| Crystal | Symmetry | Functional | Remark | Result |
|---|---|---|---|---|
| triclinic Hf₂O₉Ra₃Ti | P1, no. 1 | ML-r2SCAN | - | mh 2.45 m₀ |
| InAs/Al₀.₈₇₅In₀.₁₂₅Sb heterojunction (substrate: GaSb(001)) | - | ML-HSE06 + spin-orbit coupling | this method failed a lab check | conduction band lineup (In₀.₁₂₅Al₀.₈₇₅Sb measured from InAs) 1.40 eV |
| WSSe monolayer (S side down)/Zr(0001) interface | - | ML-r²SCAN+rVV10 | - | work of adhesion W_adh for rigid separation 2.68 J m⁻² |
| Al(111) on an YTaO₄(−111) substrate | - | ML-r²SCAN+rVV10 | this method failed a lab check | reversible work per unit area to separate the interface into two free surfaces 0.88 J m⁻² |